| compound | symmetry | case | functional | remark | result |
|---|---|---|---|---|---|
| Bi₄Al₂Li₁₀As₂Se₁₁ | P4̄2m | - | ML-hybrid DFT (HSE06) | - | ion-clamped dielectric constant 7.31 |
| GaP (gallium(III) phosphide) | P6₃mc | magnesium incorporated on the gallium sublattice | ML-r²SCAN with HSE06 band edges | further charges may be stable | ε(−1/0) − Ev 0.05 eV |
| amorphous W70Al24P6 | - | - | ML-DFT (r2SCAN) | a learned potential made the glass; the modulus is about 15% above a fully relaxed glass's | Young's modulus of elasticity 208 GPa |
| melt-quenched amorphous Si₁₇.₃Al₁₁.₅Y₉.₆O₅₂.₄N₉.₂ | - | - | ML-hybrid DFT (HSE06) | a learned potential made the glass | predicted Eg (with band tails) 4.75 eV |
| amorphous Ba34Nb32Ta24Ga10 oxide | - | - | ML-r²SCAN+rVV10 | a learned potential made the glass | formation energy E_f -3.04 eV/atom |
| VO2F | Cc | neutral O vacancy, O-rich | ML-DFT (r2SCAN) | - | formation enthalpy 2.15 eV |
| CaO(110) with a Be(0001) overlayer | - | - | ML-r²SCAN+rVV10 | this method failed a lab check | work of separation W_sep 1.68 J m-2 |
| ordered TiSn₀.₅Si₁.₅ | C222₁ | - | ML-DFT (r2SCAN) | - | resistivity ρ at 300 K 16.0 uOhm cm |
| Ca₃FrSi₂H₅ | Pnma | - | ML-DFT (r2SCAN) | - | ε(0) 13.6 |
| monolayer WS₂ contacted by Ru(112̄0) | - | - | ML-r²SCAN+rVV10 with HSE06 band edges | this method failed a lab check | Schottky barrier Φn 0.93 eV |
| LaAuO3 | Pbcm | neutral O vacancy, O-rich | ML-DFT-PBEsol | - | formation enthalpy 2.11 eV |
| amorphous Sb85Ge15 oxide | - | - | ML-r²SCAN+rVV10 | a learned potential made the glass | Young's modulus of elasticity 70 GPa |
| GaInGeAs₂ | Imm2 | for T = 300 K | ML-r²SCAN+rVV10 | - | phonon thermal conductivity of the isotopically pure crystal 16.4 W/mK |
| melt-quenched amorphous silicon-antimony-tellurium-selenium (40 at.% Si, 23 at.% Sb, 9 at.% Te and 28 at.% Se) | - | - | ML-r²SCAN+D3 | a learned potential made the glass | energy of formation -0.08 eV/atom |
| Zn₃Te₂Se | Imm2 | Teᵢ migration, ion charge: 1, path: the easiest | ML-r²SCAN+rVV10 on a learned potential's paths | - | Em 0.20 eV |
| monolayer PtS₂ contacted by Zr(101̄0) | - | - | ML-r²SCAN+rVV10 with HSE06 band edges | this method failed a lab check | Schottky barrier Φn 1.99 eV |
| Dy2CuGa2O7 | Pnnm | - | ML-DFT (r2SCAN) | - | shear modulus μ 65 GPa |
| Al₂Sc(011) surface | Cmcm | - | ML-r²SCAN+rVV10 | - | WF 4.08 eV |
| a-Al₂O₃/crystalline Lu interface, interfacial oxygen 2 nm⁻² | - | - | ML-DFT (r2SCAN) | a learned potential made the glass; this method failed a lab check | Φm,eff 3.29 eV |
| junction between In₀.₁₈₇₅Ga₀.₈₁₂₅As₀.₉₃₇₅P₀.₀₆₂₅ and ZnSe, coherently strained to (001)-oriented InP | - | - | ML-HSE06+SOC | this method failed a lab check | valence band step from the second layer to the first layer 0.80 eV |
| SnSr₃F₂ | Cmcm | - | ML-DFT (r2SCAN) | - | ε(0) 19.3 |
| hexagonal WC(101̄0) on a cubic AgBr(100) substrate | - | - | ML-r²SCAN+rVV10 | this method failed a lab check | work of separation W_sep 0.82 J m-2 |
| melt-quenched amorphous Si-Al-B-O (cation ratio Si:Al:B = 44:29:27) | - | - | ML-r²SCAN with HSE06's shift | a learned potential made the glass; this method failed a lab check | predicted optical band gap (Tauc) 6.99 eV |
| VMnN | P4/nmm | neutral vacancy on the vanadium sublattice, vanadium-rich environment | ML-DFT (r2SCAN) | - | formation enthalpy 2.31 eV |